Neural-network predictions for real and hypothetical materials (not first-principles results)

We ran an ML model of a dielectric-dependent hybrid + SOC on a BaTi0.75Sn0.25O3/Na0.5K0.5SbO3 heterostructure, strained to KNbO3 (001) (remark: this method failed a lab check) and found that its VBO (BaSn0.25Ti0.75O3 relative to K0.5Na0.5SbO3) is 0.39 eV.

When the (20-1) facet of Rh5Ni10Se8S12 (P1) is calculated with an ML model of the study of adsorption in HSE06 (starting from r²SCAN+rVV10's structures), the energy of sulfur adsorption with the Heyd–Scuseria–Ernzerhof (HSE06) functional is 0.09 eV.

We ran ML-r²SCAN with HSE06 band edges on an indium vacancy (V(In)) in MoInTe3 (Pm) (under the most favorable growth conditions for the defect) (remark: further charges may be stable) and found that its defect formation energy at mid-gap is 1.03 eV.

When the (013) facet of Nb3Ti16HfGe12 (Imm2) is calculated with ML-DFT-r2SCAN, the surface formation energy is 1.98 J m⁻².

When RhAs on AlGaAs2(001) is calculated with ML-DFT-r2SCAN, the interfacial energy σ is 0.82 J m⁻².

When amorphous silicon phosphorus oxynitride (P/(Si+P) = 0.22, N/(N+O) = 0.18) is calculated with ML-r²SCAN with HSE06's shift (remark: a learned potential made the glass; this method failed a lab check), the estimated Eg (Tauc) is 6.06 eV.

We ran ML-DFT-r2SCAN on Ag8Cd4Bi (I4/mmm) and found that its ΔHf is 0.01 eV/atom.

When Sm2Fe15Co2 (Cm) is calculated with ML-DFT-r2SCAN, the Drude plasma frequency is 3.24 eV.

We ran ML-r²SCAN+rVV10 with HSE06 band edges on I-42d CuGaSe2(110) on R-3m Al4C3(0001) and found that its VBO (CuGaSe2 relative to Al4C3) is -0.05 eV.

When Mo7Mn6 (Imma) is calculated with ML-DFT-r2SCAN, the ΔHf is 0.10 eV/atom.

We ran ML-DFT-r2SCAN on HfFe6Si4P2 (Immm) and found that its room-temperature resistivity is 52 uOhm cm.

We ran ML-DFT-r2SCAN on Sn5Ti5Li10Se12S8 (P2_1) and found that its effective hole mass is 1.23 mₑ.

When Sn4Ni2Co (I4/mmm) is calculated with ML-DFT-r2SCAN, the estimated VBM–CBM gap is 0.00 eV.

When In0.1875Al0.375Ga0.4375Sb/In0.25Al0.75As0.1875Sb0.8125 on InP(001) is calculated with ML-HSE06 + SOC (remark: this method failed a lab check), the CBO (In0.25Al0.75As0.1875Sb0.8125 relative to In0.1875Al0.375Ga0.4375Sb) is -0.03 eV.

When AlScNiS4 (Cm) is calculated with ML-r²SCAN+rVV10, the ΔHf is -1.35 eV/atom.

When amorphous Si52La21Zr18B9 oxynitride with 20% N is calculated with ML-r²SCAN+rVV10 (remark: a learned potential made the glass), the elastic modulus is 91 GPa.